# Predictions of a model fitted to DFT for possibly hypothetical materials

When the (001) surface of AgMgGe22O46 [P2/m] is calculated with ML-r²SCAN, the surface energy is 1.2 J m-2.
When the PbHf0.75Sn0.25O3/Ba0.5Sr0.5Zr0.5Sn0.5O3 interface, strained to SrZrO3 (001) is calculated with an ML model of a dielectric-dependent hybrid with spin–orbit coupling (remark: this method failed a lab check), the VBM of the first layer relative to the second layer is 1.2 eV.